Estimated by a model fitted to DFT

Calculations on fcc Pt (100) covered by tetragonal Ta₂Si (211) with ML-predicted r²SCAN+rVV10 yield a work of separation of 5.63 J m-2.

Calculations on B20 PdGa (100) covered by rhombohedral NiS (101̄1) with ML-predicted r²SCAN+rVV10 yield a work of separation of 1.74 J m-2.

Calculations on cubic TiIr₃ (100) covered by cubic ScB₁₂ (111) with ML-predicted r²SCAN+rVV10 yield a work of separation of 6.16 J m-2.

Calculations on orthorhombic SiS₂ (010) covered by CsCl-type PrHg (110) with ML-predicted r²SCAN+rVV10 (remark: this method failed a lab check: work of separation) yield a work of separation of 0.86 J m-2.

With ML-predicted r²SCAN+rVV10, we obtain for orthorhombic AgCu₂PS₄ (010) covered by Td-TaIrTe₄ (001) (remark: this method failed a lab check: work of separation) a work of separation of 0.37 J m-2.

With ML-predicted r²SCAN+rVV10, we obtain for orthorhombic AgCu₂PS₄ (010) covered by stannite Ag₂ZnSnS₄ (110) a work of separation of 0.54 J m-2.

With ML-predicted r²SCAN+rVV10, we obtain for monoclinic TaTe₂ (201̄) covered by fcc Rh (100) a work of separation of 1.94 J m-2.

With ML-predicted r²SCAN+rVV10, we obtain for Fm-3m CdO(100) on I-42d CaGeN2(001) a work of separation of 1.71 J m-2.

Calculations on rhombohedral Ti₈C₅ (011̄2) covered by orthorhombic ScGe (010) with ML-predicted r²SCAN+rVV10 yield a work of separation of 2.21 J m-2.

Calculations on tetragonal BaTiO₃ (100) covered by hexagonal Hf (101̄1) with ML-predicted r²SCAN+rVV10 (remark: this method failed a lab check: work of separation) yield a work of separation of 3.02 J m-2.

Calculations on cubic Ge (110) covered by 1:2 ordered perovskite Ba₃MgNb₂O₉ (112̄0) with ML-predicted r²SCAN+rVV10 yield a work of separation of 1.24 J m-2.

With ML-predicted r²SCAN+rVV10, we obtain for orthorhombic SrCaSi (001) covered by fcc Pd (111) (remark: this method failed a lab check: work of separation) a work of separation of 3.03 J m-2.

Calculations on orthorhombic BaCl₂ (100) covered by monoclinic MgWO₄ (010) with ML-predicted r²SCAN+rVV10 yield a work of separation of 0.55 J m-2.

Calculations on cubic GaAs (110) covered by fluorite-type HgF₂ (110) with ML-predicted r²SCAN+rVV10 yield a work of separation of 2.02 J m-2.

With ML-predicted r²SCAN+rVV10, we obtain for hexagonal MoTe₂ (0001) covered by cubic NbO (100) (remark: this method failed a lab check: work of separation) a work of separation of 1.33 J m-2.

Calculations on Pm-3m LaMg(110) on P4/nmm PrOI(001) with ML-predicted r²SCAN+rVV10 (remark: this method failed a lab check: work of separation) yield a work of separation of 0.38 J m-2.

Calculations on trigonal Ta₂C (0001) covered by tetragonal Co₂B (211) with ML-predicted r²SCAN+rVV10 yield a work of separation of 5.57 J m-2.

Calculations on L12 CuAu₃ (111) covered by bcc Li (110) with ML-predicted r²SCAN+rVV10 yield a work of separation of 2.41 J m-2.

Calculations on hexagonal Cd (101̄0) covered by tetragonal VNi₃ (112) with ML-predicted r²SCAN+rVV10 yield a work of separation of 2.77 J m-2.

With ML-predicted r²SCAN+rVV10, we obtain for rhombohedral NiBr₂ (0001) covered by rhombohedral RbSmS₂ (0001) a work of separation of 0.2 J m-2.

Calculations on MAX-phase Ti₂AlN (0001) covered by hexagonal Tm (0001) with ML-predicted r²SCAN+rVV10 yield a work of separation of 3.47 J m-2.

With ML-predicted r²SCAN+rVV10, we obtain for Pa-3 ZnSe2(100) on I4/mmm PbF4(001) a work of separation of 0.93 J m-2.

Calculations on cubic LiBr (100) covered by cubic NdSe (100) with ML-predicted r²SCAN+rVV10 (remark: this method failed a lab check: work of separation) yield a work of separation of 0.44 J m-2.

With ML-predicted r²SCAN+rVV10, we obtain for B2 HoRh (100) covered by monoclinic Ta₂Te₃ (201̄) a work of separation of 1.72 J m-2.

Calculations on P63/mmc Mg(0001) on Fm-3m SrF2(111) with ML-predicted r²SCAN+rVV10 (remark: this method failed a lab check: work of separation) yield a work of separation of 0.32 J m-2.

With ML-predicted r²SCAN+rVV10, we obtain for Fm-3m ThN(111) on I4/mcm W2B(101) a work of separation of 3.89 J m-2.

With ML-predicted r²SCAN+rVV10, we obtain for orthorhombic PbZrO₃ (001) covered by tetragonal ThOTe (001) a work of separation of 0.55 J m-2.

With ML-predicted r²SCAN+rVV10, we obtain for palmierite-type Sr₃V₂O₈ (011̄2) covered by orthorhombic SrSnO₃ (010) a work of separation of 1.19 J m-2.

With ML-predicted r²SCAN+rVV10, we obtain for rhombohedral Bi₂Se₃ (0001) covered by hexagonal Cr₂AlC (0001) (remark: this method failed a lab check: work of separation) a work of separation of 2.24 J m-2.

Calculations on pyrochlore Ca₂Ta₂O₇ (110) covered by orthorhombic Sr₂SnS₄ (010) with ML-predicted r²SCAN+rVV10 yield a work of separation of 0.91 J m-2.

With ML-predicted r²SCAN+rVV10, we obtain for trigonal Ti₂O (0001) covered by hexagonal MoC (101̄1) a work of separation of 5.22 J m-2.

With ML-predicted r²SCAN+rVV10, we obtain for Hf(0001) on ZrO2(−111) (baddeleyite structure) (remark: this method failed a lab check: a work of adhesion's change between two substrates) a work of separation of 2.43 J m-2.